Estimates only: a machine-learned model predicted what each named method would give, and no value below is a calculation or measurement. Some random noise has been added.

Within ML-predicted r2SCAN, the interfacial work of separation (both surfaces relaxed, impurity retained by the one that binds it more strongly) for a layer of Cu(111) on a substrate of Sr-ended orthorhombic perovskite-type SrZrO3(101) with P at 2/3 monolayer coverage sandwiched between them (remark: not checked against measurements) comes to about 0.4 J/m².
This section concerns Au(001) on SiO2(110) (rutile structure) with H at an areal density of 9.5 nm^-2 trapped beneath the film (remark: this method failed a lab check: a work of adhesion's change between two substrates), whose relaxed work of separation (impurity left on the energetically preferred surface) in ML-predicted r2SCAN+rVV10 is 0.4 J/m².
The ML-predicted r2SCAN value of the work of separation (relaxed separated slabs minus the joined interface, per unit area, with the impurity on its preferred side) for Si-ended W5Si3(110) (W5Si3 structure) covered first with 0.62 ML of Cr and then with Sb(0001) (remark: not checked against measurements) is 1.3 J/m2.
Method: ML-predicted r2SCAN; property: relaxed work of adhesion; structure: a layer of In(101) on a substrate of B-ended aluminium diboride-type MgB2(0001) with Mg at a coverage of 0.88 ML sandwiched between them (remark: not checked against measurements); value: about 1.18 J/m2.
Q: What is the ML-predicted r2SCAN work of separation for a layer of Ir(111) on a substrate of spinel-type ZnGa2O4(001) with C at an areal density of 13.0 nm^-2 sandwiched between them (remark: not checked against measurements)? A: 0.8 J/m².
